Crystal; Space group; Functional; Estimated band gap [eV]
ZnPd5B4; P4/mmm; ML-HSE06; 0.00
Ba3Be2Sb6F28; C2/m; ML-HSE06; 6.11
Nb2WSe4S2; P3m1; ML-HSE06; 0.00
lithium barium bismuth sulfide LiBaBiS3; Pnma; ML-HSE06; 2.22
thallium manganese chloride Tl2MnCl4; P2_1/m; ML-HSE06; 4.36
Ba4Sr2Be3V4O20; Pnma; ML-HSE06; 4.58
Be2Ga5P5S2; Imm2; ML-GW (G0W0@r2SCAN); 2.64
elpasolite Rb2NaGdF6; -; ML-HSE06; 8.71